Cu3MoO5 [Pmmm]
functional: ML-r2SCAN+U
predicted band gap: 0.00 eV

Zn(0001) on MgF2(100) (rutile structure)
functional: ML-r2SCAN+rVV10 with HSE06 band edges
electron barrier: 2.16 eV

tetragonal TiGe₃ [I4/mmm]
functional: ML-DFT-r2SCAN
mean linear thermal expansion at 300 K: 14.1 ppm/K

a-Ga₀.₅Si₀.₅O₁.₅N₀.₁₇/Si₃Ge stack
functional: ML-r2SCAN with hybrid band edges
remark: a learned potential made the glass; this method failed a lab check
electron barrier: 1.06 eV

Mg₂Au/Si(111), with Au segregation
functional: ML-DFT-r2SCAN
interface energy: 0.57 J/m²

In0.9375Al0.0625P/In0.0625Ga0.9375P on ZnS0.75Te0.25(110)
functional: ML-HSE06 + spin-orbit coupling
remark: this method failed a lab check
hole barrier from the first layer into the second: 0.19 eV

amorphous C20Mg24As34Te22
functional: ML-r2SCAN+rVV10
remark: a learned potential made the glass
density: 4.29 g/cm³

rhombohedral Ga₂Zn₃Se₆ [R3], (011̄5) face
functional: ML-r2SCAN+rVV10
ionization energy: 5.90 eV

In0.6875Al0.3125As0.6875P0.3125/Zn0.75Mg0.25Se on GaAs(110)
functional: ML-HSE06 + spin-orbit coupling
remark: this method failed a lab check
electron barrier from the first layer into the second: 0.17 eV

Mg₂Au/Ge(110)
functional: ML-r2SCAN with HSE06 band edges
remark: this method failed a lab check
electron barrier: 0.63 eV

orthorhombic Ca₂LaP₄ [Fddd], one calcium and one lanthanum atom with their lattice sites swapped, charge: 0
functional: ML-DFT-r2SCAN
energy to exchange two nearby atoms: 0.43 eV

Li2PdSn [Fm-3m]
functional: ML-DFT-r2SCAN
plasma frequency: 7.63 eV

tetragonal In₄PdY₅ [P4/mmm]
functional: ML-DFT-r2SCAN
plasma frequency: 3.46 eV

Nb₃Au₂/BeTe(110)
functional: ML-r2SCAN with HSE06 band edges
remark: this method failed a lab check
electron barrier: 1.70 eV

monoclinic AlMgBa₂O₆ [P2₁/c]
functional: ML-DFT-HSE06
predicted band gap: 0.06 eV

Sc7Al8MoIr14W3 [R-3m]
functional: ML-DFT-r2SCAN
remark: without LO-TO splitting
highest zone-center phonon: 398 cm⁻¹

KBrF4 [I4/mcm]
functional: ML-DFT-r2SCAN
formation energy: -1.72 eV per atom

Sn(100) on LiGaO2(100) (β-NaFeO2 structure)
functional: ML-r2SCAN+rVV10
remark: this method failed a lab check
work of separation: 1.17 J/m²

orthorhombic BiAg₂SbSe₄ [Imma]
functional: ML-DFT-r2SCAN
electronic permittivity by r2SCAN: 21.4

LuAG (Al₅Lu₃O₁₂), one aluminum and one lutetium atom with their lattice sites swapped, charge: 0
functional: ML-DFT-r2SCAN
energy to exchange two nearby atoms: 3.35 eV

NiAl(110)/La-terminated La₂SiO₅(010) interface
functional: ML-r2SCAN+rVV10
remark: this method failed a lab check
work of separation: 1.00 J/m²

cubic NdN(100)/monoclinic Y₂GeO₅(201̄) interface
functional: ML-r2SCAN+rVV10 with HSE06 band edges
remark: 4f levels left out
valence offset (film less substrate): 3.52 eV

K2CaPbBi2 [P21/c]
functional: ML-r2SCAN+rVV10
predicted band gap: 0.49 eV

W₅Si₃/ZnTe(001)
functional: ML-DFT-r2SCAN
interface energy: 1.73 J/m²